monoclinic Cr₂GaRbO₈ (space group C2/m, #12), N replacing O | ML-DFT-HSE06 (remark: further charges may be stable) | (+/0) charge transition level above the VBM: 1.12 eV
Cs4Ti3S14 (space group C2/c) | ML-r²SCAN+rVV10 | estimated energy gap: 1.51 eV